ML-DFT-HSE06 predicts that ICu$_2$ (P$\bar{1}$) has an estimated E$_g$ of 1.31 eV.